Machine-learning estimates, not calculations

At the ML-HSE06 level, a complex of Cu substituting for Hf and In substituting for Hf (Cu(Hf)–In(Hf)) in m-HfO2 (remark: shallow levels aren't counted) shows a charge-state transition level (3−/4−) referenced to the VBM of 3.41 eV.